{"compound": "a-HfO2-La2O3-Al2O3 (molar ratio 90.7:4.9:4.4)", "method": "ML-r2SCAN+rVV10", "remark": "a learned potential made the glass", "formation energy per atom (E_form) [eV per atom]": -3.72}
{"compound": "amorphous Hf56La25Si19 oxide", "method": "ML-r2SCAN+rVV10", "remark": "a learned potential made the glass", "formation energy per atom (E_form) [eV per atom]": -3.62}
{"compound": "a-PbO-SiO2 (molar ratio 85:15)", "method": "ML-r2SCAN+rVV10", "remark": "a learned potential made the glass", "formation energy per atom (E_form) [eV per atom]": -1.60}
{"compound": "a-Sc2O3-BaO (molar ratio 56.2:43.8)", "method": "ML-r2SCAN+rVV10", "remark": "a learned potential made the glass", "formation energy per atom (E_form) [eV per atom]": -3.58}
{"compound": "amorphous Ga67Li20S8Mg5 oxide", "method": "ML-r2SCAN+rVV10", "remark": "a learned potential made the glass", "formation energy per atom (E_form) [eV per atom]": -2.12}
{"compound": "a-SiO2-Nb2O5 (molar ratio 95.3:4.7)", "method": "ML-r2SCAN+rVV10", "remark": "a learned potential made the glass", "formation energy per atom (E_form) [eV per atom]": -2.96}
{"compound": "amorphous In76Sn15Ga9 oxide", "method": "ML-r2SCAN+rVV10", "remark": "a learned potential made the glass", "formation energy per atom (E_form) [eV per atom]": -1.80}
{"compound": "a-TiO2-ZrO2-Ga2O3-Al2O3 (molar ratio 40:38.8:12.1:9.1)", "method": "ML-r2SCAN+rVV10", "remark": "a learned potential made the glass", "formation energy per atom (E_form) [eV per atom]": -3.18}
{"compound": "a-Li2O-ZrO2-Sc2O3-SiO2 (molar ratio 42.7:35.1:9.9:12.2)", "method": "ML-r2SCAN+rVV10", "remark": "a learned potential made the glass", "formation energy per atom (E_form) [eV per atom]": -3.03}
{"compound": "a-W53N33P14", "method": "ML-DFT-r2SCAN", "remark": "a learned potential made the glass", "formation energy per atom (E_form) [eV per atom]": -0.05}
{"compound": "amorphous Al70Si22N8 oxynitride with 36% N", "method": "ML-r2SCAN+rVV10", "remark": "a learned potential made the glass", "formation energy per atom (E_form) [eV per atom]": -2.35}
{"compound": "amorphous As33Sb17Ga7Te43", "method": "ML-r2SCAN+rVV10", "remark": "a learned potential made the glass", "formation energy per atom (E_form) [eV per atom]": 0.02}
{"compound": "a-In54Sb27Ge19", "method": "ML-r2SCAN+rVV10", "remark": "a learned potential made the glass", "formation energy per atom (E_form) [eV per atom]": 0.04}
{"compound": "a-TeO2-Bi2O3-ZrO2-WO3 (molar ratio 60.8:26.6:7.6:5.1)", "method": "ML-r2SCAN+rVV10", "remark": "a learned potential made the glass", "formation energy per atom (E_form) [eV per atom]": -1.44}
{"compound": "amorphous Sc23Sn11Te66", "method": "ML-r2SCAN+rVV10", "remark": "a learned potential made the glass", "formation energy per atom (E_form) [eV per atom]": -0.52}
{"compound": "a-Ge43As28S26Si3", "method": "ML-r2SCAN+rVV10", "remark": "a learned potential made the glass", "formation energy per atom (E_form) [eV per atom]": -0.04}
{"compound": "a-B42N29Co16Cr13", "method": "ML-DFT-r2SCAN", "remark": "a learned potential made the glass", "formation energy per atom (E_form) [eV per atom]": -0.32}
{"compound": "amorphous W37Ta54Cu9", "method": "ML-DFT-r2SCAN", "remark": "a learned potential made the glass", "formation energy per atom (E_form) [eV per atom]": 0.26}
{"compound": "amorphous Fe38Si37Ca25 oxide", "method": "ML-r2SCAN+rVV10", "remark": "a learned potential made the glass", "formation energy per atom (E_form) [eV per atom]": -2.82}
{"compound": "a-HfO2-TiO2-SiO2-La2O3 (molar ratio 51:34.4:10.4:4.2)", "method": "ML-r2SCAN+rVV10", "remark": "a learned potential made the glass", "formation energy per atom (E_form) [eV per atom]": -3.53}
{"compound": "amorphous H41C37Si13B9 at 1.902 g/cm³", "method": "ML-r2SCAN+rVV10", "remark": "a learned potential made the glass", "formation energy per atom (E_form) [eV per atom]": 0.06}
{"compound": "a-Si0.72La0.19Ge0.09O1.41N0.33", "method": "ML-r2SCAN+rVV10", "remark": "a learned potential made the glass", "formation energy per atom (E_form) [eV per atom]": -2.63}
{"compound": "a-Bi2O3-TiO2-Ta2O5 (molar ratio 52.8:40:7.2)", "method": "ML-r2SCAN+rVV10", "remark": "a learned potential made the glass", "formation energy per atom (E_form) [eV per atom]": -2.08}
{"compound": "Zr41Zn40Nb19 metallic glass", "method": "ML-DFT-r2SCAN", "remark": "a learned potential made the glass", "formation energy per atom (E_form) [eV per atom]": -0.05}
{"compound": "amorphous Hf46Ga33Mg18Y3 oxide", "method": "ML-r2SCAN+rVV10", "remark": "a learned potential made the glass", "formation energy per atom (E_form) [eV per atom]": -3.08}
{"compound": "a-Te49Ga34Se17", "method": "ML-r2SCAN+rVV10", "remark": "a learned potential made the glass", "formation energy per atom (E_form) [eV per atom]": -0.29}
{"compound": "Fe80B9Si8P3 metallic glass", "method": "ML-DFT-r2SCAN", "remark": "a learned potential made the glass", "formation energy per atom (E_form) [eV per atom]": -0.01}
{"compound": "a-HfO2-Al2O3-La2O3 (molar ratio 73.4:13.3:13.3)", "method": "ML-r2SCAN+rVV10", "remark": "a learned potential made the glass", "formation energy per atom (E_form) [eV per atom]": -3.66}
{"compound": "a-B66N34 (2.724 g/cc)", "method": "ML-r2SCAN+rVV10", "remark": "a learned potential made the glass", "formation energy per atom (E_form) [eV per atom]": -0.50}
{"compound": "a-Ge46S27Se27", "method": "ML-r2SCAN+rVV10", "remark": "a learned potential made the glass", "formation energy per atom (E_form) [eV per atom]": -0.16}
{"compound": "a-Ge39Te36Ga14S11", "method": "ML-r2SCAN+rVV10", "remark": "a learned potential made the glass", "formation energy per atom (E_form) [eV per atom]": -0.09}
{"compound": "a-Se60Te19In13Zn8", "method": "ML-r2SCAN+rVV10", "remark": "a learned potential made the glass", "formation energy per atom (E_form) [eV per atom]": -0.22}